Machine-learning estimates for known or invented materials (not simulated directly)

## Mg₃Ga₈Fe₄As₁₂S₃ [Pmc2₁, orthorhombic]
ML-r2SCAN meta-GGA results
rigidity modulus: 35.6 GPa

## La₃Y₇ (112) surface [C2/m, monoclinic]
ML-r2SCAN meta-GGA results
surface energy: 0.89 J/m^2

## Zr₂IrZn₆ [P-3m1, trigonal]
ML-r2SCAN meta-GGA results
ω_p: 3.68 eV

## TmAgSe₂ [P2₁2₁2₁, orthorhombic], Br_Se
ML-HSE06 hybrid DFT results
remark: further charges may be stable; 4f levels left out
(+/0) charge transition level above the VBM: 2.03 eV

## GdCr₃SiBO₉ [P2₁/c, monoclinic]
ML-r2SCAN meta-GGA results
remark: without LO-TO splitting
top zone-centre optical mode: 1144 cm-1

## Li₂HgSiTe₃Se [Cm, monoclinic], neutral V_Li, Li-rich conditions
ML-r2SCAN+rVV10 results
E_form: 2.36 eV

## Nb₃Te/GaN (000-1) Schottky junction
ML-r2SCAN meta-GGA results
interface energy: 0.57 J/m^2

## Zr9Sc6Ta3Os12Pd2 [Immm]
ML-r2SCAN meta-GGA results
predicted E_g: 0.00 eV

## InAlSb₂ [P-4m2, tetragonal], Si_Al, defect formation energy minimized over growth conditions
ML-r2SCAN+rVV10 with HSE06 band edges results
remark: further charges may be stable
formation energy for E_F in the middle of the band gap: 0.86 eV

## KYF4 [Pnma]
ML-r2SCAN meta-GGA results
ε_s: 7.8

## hexagonal MoS₂ (0001) grown on cubic Y₃Al₅O₁₂ (110)
ML-r2SCAN+rVV10 with HSE06 band edges results
VBM of the film relative to the substrate: 1.13 eV

## amorphous Ge45Sb29W26
ML-r2SCAN+rVV10 results
remark: a learned potential made the glass
Young's modulus: 76 GPa

## amorphous (SiO₂)₀.₇₉₁(La₂O₃)₀.₁₃(TiO₂)₀.₀₇₉
an ML model of a learned potential results
mass per unit volume: 3.25 g/cm3

## AlGe2Te4 [P63/m], (10-10) surface
ML-r2SCAN meta-GGA results
surface energy: 0.12 J/m^2

## C₄H₈Br₄Sn [P-42₁c, tetragonal]
ML-r2SCAN+rVV10 results
m_h: 3.6 mₑ

## Ba₁₂Al₂As₄Pd₃Au [I-4m2, tetragonal]
ML-r2SCAN meta-GGA results
incompressibility: 30.3 GPa